Estimates, from a fitted model

For each compound: ML-estimated mean atomic volume [Å³]; ML-estimated melting point [K]
YBSi₃ is 15.90, 1400
Ni₇As₈Ru₉ is 13.21, 1500
Bi₂Mn₂Ba₂S is 31.3, 1300
Eu₄Sr₃O₉ (space group R3) is 16.07, 2200
Na2Cu3P4O12F4 is 12.57, 960
C₆SO₆ is 13.92, 360
Cr₂CuNa₂O₈ is 13.60, 900
InC₂SH₈Cl is 12.60, 380